Output of a DFT surrogate for known or invented materials (not simulated directly)

| Crystal | Space group | Case | Theory | Remark | Result |
|---|---|---|---|---|---|
| Zn0.75Mg0.25Se/Al0.875Ga0.125As0.875P0.125 on GaAs(001) | - | - | ML-HSE06 + spin-orbit coupling | this method failed a lab check | conduction band offset ΔE$_{c}$ (positive if lower in Zn$_{0.75}$Mg$_{0.25}$Se) 0.12 eV |
| La$_{2}$MoN$_{3}$ | No. 71 | V$_\text{N}$ (q = 0) defect, under nitrogen-rich conditions | ML-r²SCAN | - | formation energy 1.90 eV |
| K$_{6}$O(AsO$_{4}$)Cl | No. 164 | temperature: 300 | ML-r²SCAN | - | isotope-pure κ$_{ph}$ at T = 300 K, averaged over directions (BTE, r2SCAN) 0.81 W/(m K) |
| Si0.4375Ge0.5625/Si0.90625Ge0.09375 on Si0.25Ge0.75(110) | - | - | ML-HSE06 + spin-orbit coupling | this method failed a lab check | conduction band offset ΔE$_{c}$ (positive if lower in Si$_{0.4375}$Ge$_{0.5625}$) -0.31 eV |
| Nb$_{2}$FeNi$_{6}$ | No. 12 | (1 3 -1)-oriented surface | ML-r²SCAN | - | surface formation energy 2.53 J/m^2 |
| MnGe$_{2}$Se$_{4}$ | No. 66 | V$_\text{Ge}$ defect | ML-r2SCAN+rVV10 with HSE06 band edges | further charges may be stable | transition level ε(0/1−) measured from the VBM 0.16 eV |
| BaNbS$_{3}$ | No. 194 | (10-10)-oriented surface | ML-r2SCAN+rVV10 | - | work function Φ 3.38 eV |
| Ti$_{4}$Co$_{2}$SiMoC$_{2}$ | No. 87 | - | ML-r²SCAN | - | plasma frequency 2.03 eV |
| Mo$_{3}$Al on a HfO$_{2}$ substrate, with 4.5 O/nm² at the interface | - | - | ML-r²SCAN | a learned potential made the glass | work per unit area to separate the interface without relaxation 3.08 J/m^2 |
| Ca$_{2}$GeTe$_{4}$ | No. 62 | at T = 300 K | ML-r²SCAN | - | lattice thermal conductivity without isotope scattering 1.42 W/(m K) |
| CaAgSb | No. 62 | H$_\text{i}$ defect | ML-DD-RSH-CAM | further charges may be stable | transition level ε(0/1−) measured from the VBM 0.00 eV |
| Tl5SrTiNbSe8 | P21212 | - | ML-r2SCAN+rVV10 | - | B$_{0}$ 25.6 GPa |
| Zr$_{5}$CTe$_{3}$ | No. 62 | (0 0 1)-oriented surface | an ML model of the study of adsorption in HSE06+D4 (starting from r2SCAN's structures) | - | energy of adsorption of hydrogen from D4-corrected HSE06 -1.12 eV |
| glassy GeSiTeSe (atomic ratio Ge:Si:Te:Se = 39:6:31:24) | - | - | an ML model of a learned potential | - | density 4.82 g/cm³ |
| Y$_{3}$MnN$_{4}$ | No. 65 | V$_\text{N}$ (q = 0) defect, under nitrogen-rich conditions | ML-r²SCAN | - | formation energy 1.48 eV |
| KCdNb2O6 | Pmma | - | ML-r²SCAN | - | predicted bandgap energy 0.00 eV |